ML estimates for materials that may not exist (not first-principles results).

Task: estimate the ML-r²SCAN result for Nb3Cr2Sn4Sb8C2 in Pm, No. 6.
Answer: ΔH_f -0.13 eV atom⁻¹

Task: estimate the ML-r²SCAN result for RhAgZn2 in P4/mmm, No. 123.
Answer: ΔH_f -0.30 eV atom⁻¹